- FINi (space group Cmmm): ML-r2SCAN+rVV10 shifted to the HSE06 gap direct-transition absorption onset at α = 1 × 10⁴ cm⁻¹ 3.01 eV
- Cs2GeBr2Cl4 (space group I4/mmm): ML-r2SCAN+rVV10 shifted to the HSE06 gap Abbe number Vd 20.1
- CuGe2O5 (space group P21/c): ML-r2SCAN+U largest site-resolved magnetic moment 0.74 μB
- Sr3MgSn4S8 (strontium magnesium tin sulfide) (space group Pm), at T = 300 K: ML-r²SCAN κL along c 0.86 W/mK
- Y4Ti3O12 (space group R-3): ML-HSE refractive index n 2.17
- Ag2CuSbO4 (space group P1): ML-r²SCAN density of states at the Fermi level 0.079 per eV per atom
- NSbTiY2 (space group P4/mmm): ML-r²SCAN elastic modulus c44 58.0 GPa
- Ti2CdN (titanium cadmium nitride) (space group R-3m), neutral vacancy on the N sublattice (V_N): ML-r²SCAN vacancy-induced change in total magnetic moment 0.005 μB
- zinc-blende ZnTe(110) deposited on monoclinic MgV2O6(001): ML-r2SCAN+rVV10 shortest distance across the interface 2.05 angstrom
- GaAs1−xSbx (x = 0.5)–In0.6875Ga0.3125As0.6875P0.3125 heterointerface (substrate: In0.25Al0.75Sb(001)): ML-HSE06 + spin-orbit coupling predicted bandgap of In0.6875Ga0.3125As0.6875P0.3125 0.233 eV
- Ag8NiAl2 (space group C2/m): ML-r²SCAN interband contribution to ε2 at 1.25 eV 16.5
- Co(SeO4)F (space group P-1): ML-r2SCAN+U vibrational free energy at 600 K -42 meV atom⁻¹
- ScPdAs (scandium palladium arsenide) (space group Pnma): ML-r²SCAN (remark: probably metallic, and in good metals electrons carry most of the heat) minimum phonon thermal conductivity 0.92 W/mK
- Ag6Ga15HfS28Tl (space group R-3): ML-HSE predicted smallest same-k valence-to-conduction gap with SOC 2.44 eV
- Rh-Pt-Ga compound Rh2PtGa3 (space group Pbcn): ML-r²SCAN transverse acoustic velocity 2.17 km s⁻¹
- Ta3F7 (tantalum fluoride) (space group I4/mmm): ML-r2SCAN+rVV10 mass density 7.96 g/cm3
- HgBe4Te4 (space group R3m), Hg on Be's site, in the growth that favours it most: ML-r2SCAN+rVV10 with HSE06 band edges (remark: further charges may be stable) defect formation energy of the +2 charge state for EF at the valence band edge 1.40 eV
- RbTlIn2Br4 (rubidium thallium indium bromide) (space group P-1): ML-r2SCAN+rVV10 m*_DOS (electrons) 0.89 m_e
- Ca-Mg-In compound Ca4MgIn5 (space group P4/mmm): ML-r²SCAN unscreened plasma energy (minimum over polarisation directions) 4.90 eV
- Ba-Rh-Al compound BaRhAl4 (space group Pmma): ML-r²SCAN small-sphere absorption in water over the 400–700 nm range 14.7 μm²/μm³
- CaCuGa2La4Mn4 (space group C2/m): ML-r²SCAN plasmonic figure of merit −ε′/ε″ at 633 nm 0.20
- Sb(0001)/Hf-terminated SrHfO3(010): ML-r2SCAN+rVV10 interface spacing 2.71 angstrom
- Br4Cs2O2Pu (space group C2/m): ML-r2SCAN+rVV10 shifted to the HSE06 gap predicted optical absorption onset relative to Eg 0.152 eV
- K2SnZrGe4 (potassium tin zirconium germanide) (space group P2/m): ML-HSE predicted band gap with SOC 0.20 eV